Predictions of a model fitted to DFT for real and hypothetical materials:

With ML-DD-RSH-CAM, we obtain for antisite S on the K sublattice (S_K) in KUS3 (space group No. 140) (remark: further charges may be stable) an acceptor ionization energy (0/−1) of 1.13 eV.